Surrogate-model predictions

| Crystal | Space group | System | Theory | Remark | Result |
|---|---|---|---|---|---|
| polar orthorhombic HfO2 | Pca21 | O interstitial beside Mn in place of one Hf atom | ML-HSE06 | - | binding energy when E_F lies at the conduction band's bottom -0.27 eV |
| 4H-SiC | - | B on the Si sublattice as a nearest neighbour of Re on the Si sublattice | ML-predicted HSE06 | shallow levels aren't counted | +2/+1 charge-state transition energy above the VBM 0.73 eV |
| α-Al2O3 | R-3c | Cr_i interstitial paired with a Cu_i interstitial | ML-estimated HSE06 | - | binding energy (positive if they attract) (Cr_i(0) + Cu_i(+1) → Cr_i–Cu_i(+1)) 0.81 eV |